Values estimated by a neural network for materials that may not exist (not calculations).

When BaZrO3/Ba0.5Ca0.5Zr0.25Hf0.75O3 on Sr0.5Pb0.5HfO3(001) is calculated with an ML model of a dielectric-dependent hybrid with spin–orbit coupling (remark: this method failed a lab check), the E$_c$(Ba$_{0.5}$Ca$_{0.5}$Zr$_{0.25}$Hf$_{0.75}$O$_3$) - E$_c$(BaZrO$_3$) is 0.5 eV.
We ran ML-r2SCAN with hybrid band edges on the indium arsenide/Nb$_{0.5}$Sc$_{0.5}$O$_{1.22}$N$_{0.52}$ interface (remark: a learned potential made the glass; this method failed a lab check) and found that its electron injection barrier is 1.9 eV.
When Mg3CrN3 (space group P63/mmc) is calculated with ML-HSE06 hybrid DFT, the electronic part of the relative permittivity (ε$_{el}$) is 6.3.
When Ni(VO)2(AsO4)2 (space group P21/c) is calculated with ML-r2SCAN+U and HSE06, the ε$_s$ is 9.
We ran ML-r2SCAN+rVV10 on the (100) surface of SrCaSi$_2$P$_4$ (space group I$\bar{4}$) (from the bulk band edges) and found that its ionization energy is 5.1 eV.
When a Tc$_3$Cu/alumina stack is calculated with ML-r2SCAN meta-GGA (remark: a learned potential made the glass), the ideal work of separation with unrelaxed surfaces is 1.7 J/m².
We ran ML-r2SCAN meta-GGA on Cd$_3$Pa$_2$O$_8$ (space group C2/c) and found that its conduction-band effective mass is 0.7 m0.
When lithium peroxide (10$\bar{1}$0) (P6$_3$/mmc)/scandium fluoride (110) (Pm$\bar{3}$m) is calculated with ML-r2SCAN+rVV10 (remark: this method failed a lab check), the work of interfacial separation is 0.6 J/m².